| crystal | symmetry | functional | result |
|---|---|---|---|
| V3Ca3Sr2O13 | #1 | ML-r2SCAN+U+rVV10 | bulk modulus K 82 GPa |
| ScSn2 on Si(110) | - | ML-r2SCAN | interface energy E_int 0.53 J/m^2 |